* PbPtSe [P213, No. 198], (110) face: ML-r2SCAN E_vac − E_VBM 4.6 eV
* Al31As16InP16 [C2, No. 5], (201) face: ML-r2SCAN γ_surf 1.0 J m-2